Compound	Symmetry	Theory	Resistivity ρ at 300 K [μΩ·cm]
La₂AgAu₃Sn₄	P4̄m2	ML-DFT (r2SCAN)	29.6